Estimated by a model fitted to DFT

Sb on Zr's site next to Sr on Zr's site in monoclinic ZrO2 (P21/c) was studied in ML-predicted HSE06, where its complex binding energy (Sb<sub>Zr</sub> (q = +1) + Sr<sub>Zr</sub> (q = 0) + h⁺ → (Sb<sub>Zr</sub>-Sr<sub>Zr</sub>) (q = +2), > 0 is attractive) equals 0.61 eV. Within estimated HSE06, a Br-on-O substitution next to a Sn-on-Ga substitution (Br<sub>O</sub>–Sn<sub>Ga</sub>) in β-gallium oxide is found to have a complex binding energy (neutral defects, > 0 is attractive) of -0.83 eV. A Ti-on-Al substitution next to interstitial O (Ti<sub>Al</sub>–O<sub>i</sub>) in wurtzite aluminum nitride was studied in surrogate HSE06, where its complex binding energy (neutral defects, > 0 is attractive) equals 1.2 eV. A substitutional La atom next to interstitial Cl (La<sub>Si</sub>–Cl<sub>i</sub>) in diamond cubic silicon was studied in ML-predicted HSE06, where its complex binding energy (neutral defects, > 0 is attractive) equals 1.47 eV. Within ML-estimated HSE06, In on Zr's site next to Sr on Hf's site in HfZrO4 (Pc) (an ordered alloy) is found to have a complex binding energy (In<sub>Zr</sub> (q = -1) + Sr<sub>Hf</sub> (q = -2) → (In<sub>Zr</sub>-Sr<sub>Hf</sub>) (q = -3), > 0 is attractive) of -0.25 eV. Within estimated HSE06, B on Hf's site next to F on O's site in monoclinic HfO2 (P21/c) is found to have a complex binding energy (B<sub>Hf</sub> (q = -3) + F<sub>O</sub> (q = +1) → (B<sub>Hf</sub>-F<sub>O</sub>) (q = -2), > 0 is attractive) of 1.42 eV. C on P's site next to Mo on In's site in zinc-blende InP (F-43m) was studied in ML-estimated HSE06, where its complex binding energy (neutral defects, > 0 is attractive) equals 1.62 eV. A La-on-C substitution next to an O-on-C substitution (La<sub>C</sub>–O<sub>C</sub>) in 4H-silicon carbide (P6<sub>3</sub>mc, #186) was studied in ML-predicted HSE06, where its complex binding energy (La<sub>C</sub> (q = -1) + O<sub>C</sub> (q = 0) → (La<sub>C</sub>-O<sub>C</sub>) (q = -1), > 0 is attractive) equals 1.74 eV.